# Neural-network predictions for real and hypothetical materials (not calculations)

Formula; Space group; Method; Predicted energy band gap [eV]
AgInSiTe₄; I4̄, #82; ML-r2SCAN+rVV10; 1.39
GeV2S7; C2/m; ML-r2SCAN+rVV10; 0.00